Estimated by a model fitted to DFT

Within ML-HSE06, Sc substituting for In next to S substituting for O in bixbyite indium oxide (remark: shallow levels aren't counted) is found to have a (4+/6+) level relative to the valence band maximum of 0.66 eV.
Within surrogate HSE06, interstitial F next to interstitial N in monoclinic HfO2 (P21/c) (remark: shallow levels aren't counted) is found to have a (4-/2-) level relative to the valence band maximum of 3.9 eV.